Estimates from a network trained on simulations for known or invented materials (not simulated directly)

Calculations on amorphous Si9Sb22Se69 with ML-r²SCAN+D3 (remark: a learned potential made the glass) yield a predicted bandgap energy with band tails omitted of 1.41 eV.

With ML-r2SCAN, we obtain for amorphous Si0.75Sc0.17Ti0.08O1.232N0.456 (remark: a learned potential made the glass) a predicted E_g (with band tails) of 2.42 eV.